Estimated by a model fitted to DFT

Q: What does ML-predicted HSE06 give for Cr migration by the interstitial mechanism in BeO (space group P63mc) (wurtzite, charge +3)?
A: The migration barrier is 2.18 eV.

Task: estimate the estimated HSE06 result for Zn interstitial migration in O2Zr (space group P2_1/c) (monoclinic, neutral).
Answer: migration barrier 2.17 eV

Task: estimate the ML-predicted r2SCAN result for B interstitial migration in GaSb (space group F-43m) (zinc-blende, +3 charge state).
Answer: migration barrier 0.68 eV

Q: What does surrogate HSE06 give for W interstitial migration in Ga2O3 (space group C2/m) (β-phase, +3 charge state)?
A: The migration barrier is 1.45 eV.

Task: estimate the ML-HSE06 result for migration of the Cu(Ge)–V(Ge) pair in Ge (space group Fd-3m) (diamond-cubic, +1 charge state).
Answer: migration barrier 0.83 eV

Task: estimate the ML-estimated HSE06 result for Mn migration by the vacancy mechanism in CdTe (space group F-43m) (zinc-blende, on Cd's site, paired with a vacancy of Cd, charge -2).
Answer: migration barrier 1.23 eV

Q: What does ML-predicted r2SCAN give for Sn interstitial migration in SZn (space group F-43m) (zinc-blende, +2 charge state)?
A: The migration barrier is 0.99 eV.

Task: estimate the surrogate r2SCAN result for As interstitial migration in GeO2 (space group P4_2/mnm) (rutile, +3 charge state).
Answer: migration barrier 2.08 eV

Q: What does ML-r2SCAN give for vanadium interstitial migration in HfO4Si (space group I4_1/amd) (zircon-type, +1 charge state)?
A: The migration barrier is 0.92 eV.

Task: estimate the ML-estimated HSE06 result for Te migration by the vacancy mechanism in HfO2 (space group P21/c) (monoclinic, on O's site, paired with a vacancy of O, charge +2).
Answer: migration barrier 2.94 eV